# A fitted model's guesses (not first-principles results)

## TlTi3 (R-3)
ML-r²SCAN results
shear modulus: 51 GPa

## CuCr4O12 (C2)
ML-r2SCAN+U results
estimated band gap: 0.49 eV

## amorphous B56Si28Ca16 oxide
ML-r2SCAN with HSE06's shift results
remark: a learned potential made the glass; this method failed a lab check
estimated Tauc gap: 7.19 eV

## NbPtNiO6 (Pnna)
ML-r2SCAN+U results
bulk modulus: 182 GPa

## Sm5Ni3C (P21/m), (10-1) surface
ML-r²SCAN results
work function: 2.82 eV

## Al2Ti2Sc(311) (P4/mbm)
an ML model of the study of adsorption in HSE06+D4 (starting from r2SCAN's structures) results
adsorption energy of Cl by HSE06+D4: -3.08 eV

## Mo9Y3S16 (R-3), S vacancy diffusion, path: the easiest
ML-r2SCAN on a learned potential's paths results
migration barrier: 1.50 eV

## Al2ZnCuSi3BN8 (Pc), Ni_{Al}
an ML model of the study of a defect (r2SCAN, against HSE06's band edges) results
remark: further charges may be stable
defect's formation energy in mid-gap, under the growth that favours it: 0.74 eV

## melt-quenched amorphous Y0.42Al0.36Si0.22O1.61
ML-r2SCAN with HSE06's shift results
remark: a learned potential made the glass; this method failed a lab check
estimated Tauc gap: 6.01 eV

## Tl2Cd2B2Rh2O9 (Pc)
ML-r²SCAN results
remark: without LO-TO splitting
top optical phonon: 1222 cm-1

## Sr3TeO2 (P-3m1), at a temperature of 300 K
ML-r2SCAN+rVV10 results
isotopically pure lattice thermal conductivity: 3.8 W/(m K)

## Sn2NaCs2Br7 (I4/mmm)
ML-r2SCAN+rVV10 results
hole mass: 0.164 m_e